Approximate values from a learned model for materials that may not exist (not first-principles results):

ML-r²SCAN run on Al2Mn in Cmmm, orthorhombic finished: K_0 = 96 GPa
ML-r²SCAN with HSE06 band edges run on As4P7 in P42/m, tetragonal, Al atom occupying a P lattice site (remark: further charges may be stable) finished: acceptor ionization energy (0/1-) = 0.79 eV